# A fitted model's guesses for materials that may not exist

When Ba7SrCa4 in Fm-3m, no. 225 is calculated with ML-DFT (r2SCAN), the product of resistivity and mean free path is 52.7 ×10⁻¹⁶ Ω m². When Sc4AsGe4 in I4/m is calculated with ML-DFT (r2SCAN), the product of resistivity and mean free path is 20.8 ×10⁻¹⁶ Ω m². When HfPbSb in P4/nmm is calculated with ML-DFT (r2SCAN), the product of resistivity and mean free path is 16.4 ×10⁻¹⁶ Ω m². We ran ML-DFT (r2SCAN) on PtSn5 in P-1 and found that its product of resistivity and mean free path is 19.1 ×10⁻¹⁶ Ω m². When SrPdLa4 in F-43m, no. 216 is calculated with ML-DFT (r2SCAN), the product of resistivity and mean free path is 35.4 ×10⁻¹⁶ Ω m². When ordered YGa0.5Al0.5 in P2_1/m, no. 11 is calculated with ML-DFT (r2SCAN), the product of resistivity and mean free path is 22.4 ×10⁻¹⁶ Ω m². When Ta5Mg6Zn in Cmmm, no. 65 is calculated with ML-DFT (r2SCAN), the product of resistivity and mean free path is 17.4 ×10⁻¹⁶ Ω m². We ran ML-DFT (r2SCAN) on Co2Ge in Cmcm, no. 63 and found that its product of resistivity and mean free path is 11.7 ×10⁻¹⁶ Ω m².